Surrogate-model predictions

W(110) (Im-3m) deposited on ThIr5(10-10) (P6/mmm) was studied in estimated r²SCAN+rVV10, where its work per unit area to separate the interface into two free surfaces equals 5.2 J m⁻².